Surrogate-model predictions

compound & symmetry & case & theory & remark & result \\
\hline
InP & F-43m & migration of interstitial tungsten, zinc-blende, charge +1 & surrogate HSE06 & - & hopping barrier for long-range diffusion 1.18 eV \\
GaP & F-43m & S(i) with charge +1, zinc-blende & ML-HSE06 & - & rate-limiting migration barrier 1.23 eV \\
diamond cubic Si & Fd-3m & F at an interstitial site as a nearest neighbour of the Li_i defect & ML-estimated HSE06 & - & binding energy in the neutral charge state 1.57 eV \\
rutile GeO2 & - & first-neighbour pair formed by substitutional Be on the Ge site and one Al atom in place of a host Ge atom & estimated HSE06 & - & binding energy evaluated at the conduction band's bottom -0.74 eV \\
rhombohedral LaAlO3 & - & first-neighbour pair formed by substitutional Na on the Al site and a single Sr atom replacing Al & estimated HSE06 & - & binding energy (positive if they attract) (Na_Al(0) + Sr_Al(+1) → Na_Al–Sr_Al(+1)) 0.93 eV \\
α-quartz SiO2 & P3221 & nearest-neighbor pair of Ga at a Si site and a Ba atom occupying a Si site & surrogate HSE06 & shallow levels aren't counted & transition level above valence band (0/-1) 2.22 eV \\
α-Al2O3 & R-3c & Sc on Al's site next to Ti on Al's site & ML-estimated HSE06 & shallow levels aren't counted & -1/-2 level relative to the VBM 7.97 eV \\
bixbyite Y2O3 & - & Sn atom occupying an Y site beside Al substituting for Y & estimated HSE06 & - & pair binding energy for a Fermi level at the conduction band's bottom 0.22 eV \\
cubic BN & - & nearest-neighbor pair of a Co_i interstitial and a S atom occupying a N site & ML-HSE06 & shallow levels aren't counted & ε(+1/0) − E_V 4.07 eV \\
In2O3 & Ia-3 & +4 state of Ta(i), bixbyite & estimated HSE06 & - & rate-limiting migration barrier 1.62 eV \\
SnO & P4/nmm & diffusing Br interstitials carrying total charge +1, tetragonal & ML-predicted HSE06 & - & activation energy for migration 0.81 eV \\
crystalline InGaZnO4, with Ga and Zn ordered in rows & - & substitutional lithium on the gallium sublattice beside iron at a zinc site & ML-estimated HSE06 & shallow levels aren't counted & transition level for +1/0 relative to the VBM 0.45 eV \\